# Surrogate-model predictions for known or invented materials

Calculations on a Zr3Te (100) [I-4] contact on AlN (0001)A [P63mc], coincidence cell 2 with ML-r2SCAN+rVV10 with HSE06 band edges (remark: this method failed a lab check) yield an n-type Schottky barrier of 2.28 eV.
Calculations on a TiAlN2 (001) [P4/mmm] [rock salt (100)] contact on HfGeO4 (112) [I41/a] with ML-r2SCAN+rVV10 with HSE06 band edges (remark: this method failed a lab check) yield an n-type Schottky barrier of 1.70 eV.
Calculations on a NbSe2 (0001) [P63/mmc] contact on Si3N4 (0001) [P63/m] with ML-r2SCAN+rVV10 with HSE06 band edges (remark: this method failed a lab check) yield an n-type Schottky barrier of 5.02 eV.
Calculations on P6/mmm YSi2(10-11) on Pmc21 AlGaN2(010) [wurtzite (10-10)], fit 2 with ML-r2SCAN+rVV10 with HSE06 band edges (remark: this method failed a lab check) yield an n-type Schottky barrier of 1.74 eV.
Calculations on a TaAs (001) [I41md] contact on InGaP2 (112) [P-4m2] [zincblende (110)], coincidence cell 3 with ML-r2SCAN+rVV10 with HSE06 band edges (remark: this method failed a lab check) yield an n-type Schottky barrier of 0.99 eV.
With ML-r2SCAN+rVV10 with HSE06 band edges, we obtain for a TaNi3 (001) [Pmmn] contact on Ba2Bi2O5 (10-1) [P21/c] (remark: this method failed a lab check) an n-type Schottky barrier of 0.42 eV.
Calculations on I41/amd Sn(100) on F-43m AlAs(100) with ML-r2SCAN+rVV10 with HSE06 band edges (remark: this method failed a lab check) yield an n-type Schottky barrier of 1.01 eV.
Calculations on I4/mmm MoSi2(001) on Pnma YAlSe3(100) with ML-r2SCAN+rVV10 with HSE06 band edges (remark: this method failed a lab check) yield an n-type Schottky barrier of 0.64 eV.
With ML-r2SCAN+rVV10 with HSE06 band edges, we obtain for an YbSi2 (10-11) [P6/mmm] contact on LaSb5O12 (10-11) [R-3m] (remark: this method failed a lab check) an n-type Schottky barrier of 1.01 eV.
Calculations on a LaCuO3 (10-14) [R-3c] contact on HfSiO4 (101) [I41/amd] with ML-r2SCAN+rVV10 with HSE06 band edges (remark: this method failed a lab check) yield an n-type Schottky barrier of 5.14 eV.
With ML-r2SCAN+rVV10 with HSE06 band edges, we obtain for Fd-3m TiW(100) [bcc (100)] on P63/mmc YCuO2(10-10) (remark: this method failed a lab check) an n-type Schottky barrier of 1.56 eV.
With ML-r2SCAN+rVV10 with HSE06 band edges, we obtain for an YH2 (111) [Fm-3m] contact on TiO2 (101) [P42/mnm] (remark: this method failed a lab check) an n-type Schottky barrier of 0.41 eV.
With ML-r2SCAN+rVV10 with HSE06 band edges, we obtain for a TaS2 (0001) [P63/mmc] contact on KHoS2 (0001) [R-3m] (remark: this method failed a lab check; 4f levels left out) an n-type Schottky barrier of 2.97 eV.
With ML-r2SCAN+rVV10 with HSE06 band edges, we obtain for a Nb3Se4 (11-20) [P63/m] contact on BeS (110) [F-43m], coincidence cell 2 (remark: this method failed a lab check) an n-type Schottky barrier of 1.54 eV.
With ML-r2SCAN+rVV10 with HSE06 band edges, we obtain for Pm-3m ScAl3(111) on C2/c Ta2O5(100) (remark: this method failed a lab check) an n-type Schottky barrier of 0.43 eV.
Calculations on a LaPd3 (100) [Pm-3m] contact on ZnPtF6 (01-12) [R-3] with ML-r2SCAN+rVV10 with HSE06 band edges (remark: this method failed a lab check) yield an n-type Schottky barrier of 0.86 eV.
With ML-r2SCAN+rVV10 with HSE06 band edges, we obtain for a Bi4Se3 (0001) [R-3m] contact on GdScO3 (110) [Pnma] (remark: this method failed a lab check; 4f levels left out) an n-type Schottky barrier of 3.91 eV.
With ML-r2SCAN+rVV10 with HSE06 band edges, we obtain for a Ru (10-11) [P63/mmc] contact on CuInSe2 (110) [I-42d] (remark: this method failed a lab check) an n-type Schottky barrier of -0.31 eV.
Calculations on a CoGe (001) [C2/m] contact on Al5C3N (0001) [P63/mmc] with ML-r2SCAN+rVV10 with HSE06 band edges (remark: this method failed a lab check) yield an n-type Schottky barrier of 0.86 eV.
Calculations on a Ta2Se3 (10-1) [P21/m] contact on SrO (100) [Fm-3m] with ML-r2SCAN+rVV10 with HSE06 band edges (remark: this method failed a lab check) yield an n-type Schottky barrier of 3.72 eV.
With ML-r2SCAN+rVV10 with HSE06 band edges, we obtain for a Ni2Ge (001) [Pnma] contact on Ca2Nb2O7 (110) [Fd-3m] (remark: this method failed a lab check) an n-type Schottky barrier of 0.76 eV.
With ML-r2SCAN+rVV10 with HSE06 band edges, we obtain for a Rh (100) [Fm-3m] contact on La2Hf2O7 (110) [Fd-3m] (remark: this method failed a lab check) an n-type Schottky barrier of 2.76 eV.
Calculations on Fm-3m VH2(111) on R-3m B(10-11) with ML-r2SCAN+rVV10 with HSE06 band edges (remark: this method failed a lab check) yield an n-type Schottky barrier of 1.52 eV.
Calculations on a MnPt (110) [P4/mmm] contact on AlN (0001)A [P63mc], coincidence cell 2 with ML-r2SCAN+rVV10 with HSE06 band edges (remark: this method failed a lab check) yield an n-type Schottky barrier of 3.24 eV.